Estimates, from a fitted model

For each compound: ML-estimated Debye θ [K]; ML-estimated average volume per atom [Å³]
ErSiOs 289 17.49
Sn2Yb 205 26.5
InFeAl2 400 16.68
NbTiTb 214 21.9
MgLiF3 634 9.81
Cr1.089Co0.121Te2 207 24.4
RbAl5Cd4S12 257 23.6
Hf0.31Nb0.69 188 19.46
ScPRu 440 14.91
HfSiPt2 257 15.79
YCuSb2 223 22.5
Be2Ca2Si2IN5 564 13.34
Ir2GaSe 212 16.32
Ir2Eu 216 18.29
Nb0.84Zr0.16 251 18.85
Pb3Cr2Si3O12 429 12.65